Machine-learning estimates (not calculations).

Substitutional Sb on the S site in BaPdS2 (space group Cmcm) was studied in ML-DFT-HSE06 (remark: further charges may be stable), where its charge-state transition level (0/-) referenced to the VBM equals 1.06 eV.
Within ML-r2SCAN+D3, non-crystalline Ge42As25Sb19Se14 (at.%) (remark: a learned potential made the glass) is found to have an energy of formation of 0.00 eV/atom.